| crystal | symmetry | theory | result |
|---|---|---|---|
| Ge3O8Sr2 | P63mc, no. 186 | ML-r2SCAN shifted to the HSE06 gap | birefringence Δn at long wavelengths 0.035 |
| Ca2Cu2BiSb | P-6m2 | ML-r2SCAN+rVV10 | density 6.28 g cm⁻³ |